Calculated results with some random noise added

When the Ca_Hf-Sn_Hf pair in m-HfO2 is calculated with approximate HSE06 (remark: some electrons of Ca_Hf–Sn_Hf(-4) may be the host's own), the binding energy of the pair in charge state -4 is -0.7 eV.